Values estimated by a neural network for materials that may not exist:

We ran ML-r²SCAN+rVV10 shifted to the HSE06 gap on C12H13NO6 [P-1] and found that its direct optical absorption onset E_onset at 1 μm⁻¹ is 3.4 eV. When Mn3V3Te2O16 [Cm] is calculated with ML-r²SCAN+U shifted to the HSE06 gap, the direct optical absorption onset E_onset at 1 μm⁻¹ is 2.1 eV. When Li7CaGe15As7O45 [C2/c] is calculated with ML-r²SCAN shifted to the HSE06 gap, the direct optical absorption onset E_onset at 1 μm⁻¹ is 4.8 eV. When TiCsSbO4 [P21/m] is calculated with ML-r²SCAN+rVV10 shifted to the HSE06 gap, the direct optical absorption onset E_onset at 1 μm⁻¹ is 4.5 eV.